Surrogate-model predictions

zinc-blende AlAs (F-43m), F on As's site next to interstitial K | ML-estimated HSE06 | association energy (energy released on pairing) for neutral pair from neutral constituents: 1.3 eV
4H-CSi (No. 186), oxygen incorporated on the carbon sublattice adjacent to an interstitial iron atom | ML-HSE06 | association energy (energy released on pairing) for p-type limit, EF = Ev: -1.46 eV
alpha-Al2O3 (R-3c), In on Al's site next to Na on Al's site | estimated HSE06 | association energy (energy released on pairing) for In(Al)⁰ + Na(Al)⁻ ⇌ (In(Al)–Na(Al))⁻: 0.22 eV
cubic O3Y2 (No. 206), hafnium incorporated on the yttrium sublattice adjacent to indium incorporated on the yttrium sublattice | ML-predicted HSE06 | association energy (energy released on pairing) for Hf(Y)⁰ + In(Y)²⁻ ⇌ (Hf(Y)–In(Y))²⁻: 0.34 eV
hexagonal La2O3, silicon incorporated on the oxygen sublattice adjacent to an interstitial sodium atom | estimated HSE06 | association energy (energy released on pairing) for Si(O)⁰ + Na(i)⁺ ⇌ (Si(O)–Na(i))⁺: 0.33 eV
monoclinic HfO2 (P21/c), Hf on O's site next to I on O's site | ML-predicted HSE06 | association energy (energy released on pairing) for Hf(O)⁶⁺ + I(O)²⁺ ⇌ (Hf(O)–I(O))⁸⁺: -0.81 eV
bixbyite In2O3 (No. 206), zinc incorporated on the indium sublattice adjacent to an interstitial lithium atom | surrogate HSE06 | association energy (energy released on pairing) for Zn(In)⁰ + Li(i)⁺ ⇌ (Zn(In)–Li(i))⁺: 0.39 eV
c-AsB, rhenium incorporated on the boron sublattice adjacent to an interstitial potassium atom | ML-HSE06 | association energy (energy released on pairing) for EF = Ev + Eg/2: 0.22 eV